Machine-learning estimates, not calculations

compound, symmetry, system, theory, remark, result
ZrO2, No. 137, "W diffusing interstitially, tetragonal, q = +6", estimated DFT (r2SCAN), -, migration barrier 3.2 eV
h-BN, P63/mmc, C on N's site next to interstitial Ni, estimated hybrid DFT (HSE06), -, "E_bind (C_N⁻ + Ni_i⁰ → (C_N–Ni_i)⁻, > 0 is attractive) 0.79 eV"
HfSiO4, I41/amd, Cl on O's site next to interstitial H, ML-hybrid DFT (HSE06), -, "E_bind (neutral pair from neutral constituents, > 0 is attractive) 4.03 eV"
monoclinic HfO2, -, (B_Hf + Y_Hf) complex, ML-hybrid DFT (HSE06), -, "E_bind (B_Hf⁺ + Y_Hf⁻ → (B_Hf–Y_Hf)⁰, > 0 is attractive) 1.45 eV"
beta-Si3N4, No. 176, (Sn_Si + Li_i) complex, estimated hybrid DFT (HSE06), shallow levels aren't counted, (-/3-) defect level above the top of the valence band 5.61 eV
β-Ga2O3, -, (Ba_Ga + Zn_Ga) complex, ML-estimated hybrid DFT (HSE06), -, "E_bind (Ba_Ga⁰ + Zn_Ga⁰ → (Ba_Ga–Zn_Ga)⁰, > 0 is attractive) 0.82 eV"
wurtzite BeO, No. 186, (In_Be + F_i) complex, estimated hybrid DFT (HSE06), shallow levels aren't counted, (+/0) defect level above the top of the valence band 1.32 eV
zincblende ZnSe, -, (Lu_Zn + P_Zn) complex, ML-estimated hybrid DFT (HSE06), shallow levels aren't counted, (2+/0) defect level above the top of the valence band 1.39 eV
rocksalt MgO, -, (B_Mg + K_Mg) complex, ML-estimated hybrid DFT (HSE06), -, "E_bind (B_Mg⁺ + K_Mg⁰ → (B_Mg–K_Mg)⁺, > 0 is attractive) 1.28 eV"
HfZrO4, No. 7, "(As_Hf + S_O) complex, an ordered alloy", estimated hybrid DFT (HSE06), -, "E_bind (As_Hf⁻ + S_O⁰ → (As_Hf–S_O)⁻, > 0 is attractive) 1.02 eV"
diamond cubic Si, -, (P_Si + Mn_i) complex, estimated hybrid DFT (HSE06), shallow levels aren't counted, (+/0) defect level above the top of the valence band 0.87 eV
alpha-GaN, -, (P_N + Co_i) complex, surrogate hybrid DFT (HSE06), -, "E_bind (Fermi level at the valence band maximum, > 0 is attractive) 0.34 eV"
CaF2, Fm-3m, I on F's site next to Zr on Ca's site, ML-hybrid DFT (HSE06), shallow levels aren't counted, (+/0) defect level below the bottom of the conduction band 1.89 eV
InGaZnO4, No. 10, "(Mg_Ga + W_In) complex, an ordered alloy", ML-estimated hybrid DFT (HSE06), -, "E_bind (Mg_Ga⁻ + W_In³⁺ → (Mg_Ga–W_In)²⁺, > 0 is attractive) 0.98 eV"
2H-WSe2, -, (Si_W + Be_i) complex, estimated hybrid DFT (HSE06), -, "E_bind (Fermi level in the middle of the gap, > 0 is attractive) 2.23 eV"
α-Al2O3, -, (C_Al + I_O) complex, ML-estimated hybrid DFT (HSE06), -, "E_bind (Fermi level at the valence band maximum, > 0 is attractive) 0.33 eV"